Estimates for ideal, clean interfaces

In(101) (I4/mmm)/Cr$_2$O$_3$(0001) (R$\bar{3}$c); surrogate r²SCAN+rVV10 (remark: this method failed a lab check: work of separation); work of separation: 1.33 J m⁻²
Cr$_3$Si(111) (Pm$\bar{3}$n)/Tl$_2$O(0001) (R$\bar{3}$m); surrogate r²SCAN+rVV10 (remark: this method failed a lab check: work of separation); work of separation: 1.5 J m⁻²
HoHg(111) (Pm$\bar{3}$m)/SrCl$_2$(111) (Fm$\bar{3}$m); surrogate r²SCAN+rVV10 (remark: this method failed a lab check: work of separation); work of separation: 0.74 J m⁻²
Rh$_2$O$_3$(100) (Pbcn)/Sb$_2$S$_3$(100) (Pnma); surrogate r²SCAN+rVV10; work of separation: 1.11 J m⁻²
BaS(100) (Fm$\bar{3}$m)/BaTiO$_3$(100) (Amm2); surrogate r²SCAN+rVV10; work of separation: 0.76 J m⁻²
TaB$_2$(10$\bar{1}$2) (P6/mmm)/NiSb(10$\bar{1}$1) (P6$_3$/mmc); surrogate r²SCAN+rVV10; work of separation: 3.77 J m⁻²
SiC(111)B (F$\bar{4}$3m)/RbAlF$_4$(100) (P4/mbm); surrogate r²SCAN+rVV10; work of separation: 0.95 J m⁻²
RbLaSe$_2$(0001) (R$\bar{3}$m)/Ca$_2$AsI(0001) (R$\bar{3}$m); surrogate r²SCAN+rVV10; work of separation: 0.21 J m⁻²
ZrSiSe(001) (P4/nmm)/Y$_2$BiO$_2$(101) (I4/mmm); surrogate r²SCAN+rVV10; work of separation: 0.84 J m⁻²
6H SiC(0001)B on R-3m KPrO2(0001); surrogate r²SCAN+rVV10; work of separation: 1.05 J m⁻²
Pm-3m SrHg(110) on Pnma CaZrO3(100); surrogate r²SCAN+rVV10 (remark: this method failed a lab check: work of separation); work of separation: 1.22 J m⁻²
MoB(001) (I4$_1$/amd)/Ta$_2$C(01$\bar{1}$1) (P$\bar{3}$m1); surrogate r²SCAN+rVV10; work of separation: 4.39 J m⁻²